Task: estimate the ML-r2SCAN result for Li2HgGeSe4 (space group Pmn21).
Answer: E(VB) − E(VB−1) 0.005 eV

Task: estimate the ML-r2SCAN result for ScRh3Au3 (space group R-3).
Answer: energy of formation including the spin-orbit interaction -0.35 eV per atom

Q: What does ML-r2SCAN give for Zn(ClO3)2 (space group P21)?
A: The reflectivity below the band gap is 0.0611.

Task: estimate the ML-r2SCAN result for Mn4Sn (space group I4/m).
Answer: Poisson's ratio ν 0.244